Within ML-r2SCAN+rVV10, orthorhombic Cs4Sr6V2In3Bi3Te21 (space group Cmc21) is found to have a longitudinal speed of sound of 2.71 km/s. monoclinic Co2ZnTe (space group C2/m) was studied in ML-r²SCAN, where its longitudinal speed of sound equals 3.34 km/s. Within ML-r²SCAN, rhombohedral Pd2GaSn3 (space group R-3m) is found to have a longitudinal speed of sound of 3.85 km/s. Within ML-r²SCAN, HfSn6S8 (space group Fm-3m) is found to have a longitudinal speed of sound of 4.13 km/s. Mn2Te3Nb(PO4)6 (space group R3) was studied in ML-r2SCAN+U, where its longitudinal speed of sound equals 4.75 km/s. Hf3Ru3GeSb2 (space group P-62m) was studied in ML-r²SCAN, where its longitudinal speed of sound equals 4.80 km/s. Within ML-r²SCAN, triclinic Fe7Co4Sc (space group P-1) is found to have a longitudinal speed of sound of 5.98 km/s. tetragonal Ta3Tc6GeMoW9 (space group P4/m) was studied in ML-r²SCAN, where its longitudinal speed of sound equals 5.43 km/s. Within ML-r²SCAN, rhombohedral GdNi3Pd9 (space group R32) is found to have a longitudinal speed of sound of 4.52 km/s. Li3RhAl4 (space group Im-3m) was studied in ML-r²SCAN, where its longitudinal speed of sound equals 6.91 km/s. Within ML-r²SCAN, monoclinic HfTa3CoP2Au (space group Pm) is found to have a longitudinal speed of sound of 4.98 km/s. LaZn12 (space group I4/mmm) was studied in ML-r²SCAN, where its longitudinal speed of sound equals 4.66 km/s. Y9Lu6Fe10Ge5 (space group P4/mmm) was studied in ML-r²SCAN, where its longitudinal speed of sound equals 4.25 km/s. Within ML-r2SCAN+U, triclinic Sr2Mg5Mn5In2P12O48 (space group P1) is found to have a longitudinal speed of sound of 6.50 km/s. Within ML-r²SCAN, orthorhombic Ta6W5Mn (space group Immm) is found to have a longitudinal speed of sound of 4.55 km/s. Within ML-r²SCAN, rhombohedral Sm3MgCu4 (space group R-3m) is found to have a longitudinal speed of sound of 3.69 km/s. Within ML-r2SCAN+U, monoclinic SrV2(SiO4)3 (space group C2) is found to have a longitudinal speed of sound of 6.45 km/s. Within ML-r²SCAN, triclinic ErGaSnGe3Ru2 (space group P-1) is found to have a longitudinal speed of sound of 4.83 km/s. YRhTe3 (space group P21/m) was studied in ML-r²SCAN, where its longitudinal speed of sound equals 3.53 km/s. Within ML-r²SCAN, SrMg2Pd9 (space group R-3m) is found to have a longitudinal speed of sound of 4.51 km/s. monoclinic MgGa2Cd3O8 (space group C2/m) was studied in ML-r2SCAN+U, where its longitudinal speed of sound equals 5.70 km/s. Within ML-r²SCAN, LaCuGeO (space group P4/nmm) is found to have a longitudinal speed of sound of 4.68 km/s. Within ML-r2SCAN+U, triclinic Al2V2S7 (space group P1) is found to have a longitudinal speed of sound of 4.57 km/s. Ca3CoRu2O9 (space group P-3m1) was studied in ML-r2SCAN+U, where its longitudinal speed of sound equals 7.26 km/s. Within ML-r²SCAN, orthorhombic Y7Ir2S2 (space group Imm2) is found to have a longitudinal speed of sound of 4.38 km/s. Within ML-r²SCAN, tetragonal Sr4Al6InSb (space group P4/mmm) is found to have a longitudinal speed of sound of 4.52 km/s. tetragonal Mg5Ga4Al (space group P4/mmm) was studied in ML-r²SCAN, where its longitudinal speed of sound equals 4.88 km/s. Within ML-r²SCAN, tetragonal Mn4InSn16Rh3 (space group P-4m2) is found to have a longitudinal speed of sound of 3.88 km/s. monoclinic Rb12Al4In8SbAs20 (space group Cc) was studied in ML-r2SCAN+rVV10, where its longitudinal speed of sound equals 3.41 km/s. rhombohedral Zr2MnAl3 (space group R-3m) was studied in ML-r²SCAN, where its longitudinal speed of sound equals 6.80 km/s. Within ML-r²SCAN, monoclinic Ni7In3 (space group C2/m) is found to have a longitudinal speed of sound of 5.04 km/s. trigonal TaVNiP (space group P-3) was studied in ML-r²SCAN, where its longitudinal speed of sound equals 6.16 km/s.